Estimates, from a fitted model

Columns: ML-estimated unit-cell parameter a [ångströms]; ML-estimated volume per atom [Å³]
hexagonal YbAs5 (P6/mmm, No. 191), 7.6 22.1
tetragonal MgZrSb2Pd2 (I-42d, No. 122), 6.7 20.4
cubic Tm2CrSbO7 (Fd-3m, No. 227), 9.6 11.72
ZrScBi (I4/mmm), 4.06 23.8
tetragonal PrCeAsN (P4/nmm, No. 129), 4.41 22.3
KLi3Si12Pt2O30 (P6/mcc), 8.9 13.15
CoLaRh (P4/nmm), 6.5 17.93
trigonal Co3CuNb2O9 (P-3c1, No. 165), 5.26 10.73